Estimates only: a machine-learned model predicted what each named method would give, and no value below is a calculation or measurement. Some random noise has been added.

If you need the binding energy (cost of moving the two defects far apart, all species neutral) for one Ru atom adsorbed on the sheet and the Na-on-Mo substitution side by side in monolayer MoSe2, surrogate HSE06 gives 2.15 eV.
With the surrogate HSE06 functional, the neutral-state binding energy for substitutional W on the Be site with an interstitial Cu atom as its nearest neighbour in BeO works out to about 1.0 eV.
With surrogate HSE06, the pair binding energy for Zn at a site normally held by Zr directly beside one Sb atom in place of a host Hf atom in Hf0.5Zr0.5O2 in hafnia's polar orthorhombic form, with Hf and Zr in alternate (001) planes (remark: all defects neutral) is 4.3 eV.
For the 1NN complex of the V_O defect with a vacancy left by a missing O atom in rutile TiO2 (remark: all defects neutral), the pairwise binding energy expected from surrogate HSE06 is about -0.65 eV.
For Sc on the N sublattice and an empty O lattice site side by side in orthorhombic Si2N2O, the surrogate HSE06 binding energy (neutral pair relative to its separate neutral parts, positive if bound) is 2.9 eV.
Here the binding energy (cost of moving the two defects far apart, all species neutral) for a single Mg atom replacing Zn adjacent to the Ti interstitial in ZnTe (F-43m) is given by surrogate HSE06 as about 0.80 eV.
For the nearest-neighbour configuration of one Ni atom in place of a host Cd atom and the V_Cd defect in zinc-blende CdTe, the complex binding energy (sum of the two neutral formation energies minus that of the neutral pair) at the surrogate HSE06 level of theory is 0.85 eV.
What does surrogate HSE06 give for the neutral-pair binding energy of the first-neighbour pair formed by one Li atom adsorbed on the sheet and an adsorbed F atom in monolayer MoSe2? 3.3 eV.
Based on surrogate HSE06, the binding energy (separated minus paired, all defects neutral) for a defect pair in monolayer WS2 with an extra Al atom on the monolayer next to one Au atom in place of a host W atom is estimated at about 3.6 eV.
According to surrogate HSE06, the binding energy (cost of moving the two defects far apart, all species neutral) for the nearest-neighbour configuration of the Si vacancy and Ta occupying one Si site in orthorhombic Si2N2O equals 5.5 eV.
Density functional theory with surrogate HSE06 puts the pair binding strength (energy by which the neutral pair lies below its separate neutral constituents) for H substituting for Te immediately neighbouring a single Ti interstitial in zinc-blende ZnTe at about 2.05 eV.
Result for substitutional vanadium on the In site directly beside Cr occupying one In site in InGaAs2, surrogate HSE06 level, pair binding energy (neutral charge states, negative if unbound): about 0.5 eV.
Question: For the nearest-neighbour pair of a single Ni interstitial and interstitial Nb in ZnSe, what is the binding energy (energy released when two neutral defects form a neutral pair) in surrogate HSE06? Answer: 1.41 eV.
Going by surrogate HSE06, the neutral-pair binding energy (positive when the pair is more stable than its separate neutral parts) for cubic BN containing the Sb_N substitutional defect and an extra C atom between lattice sites as nearest neighbours should be about 1.94 eV.
The neutral-pair binding energy (positive when the pair is more stable than its separate neutral parts) that surrogate HSE06 assigns to the nearest-neighbour pair of substitutional P on the O site and one Li atom in an interstitial position in rutile GeO2 is about 1.8 eV.
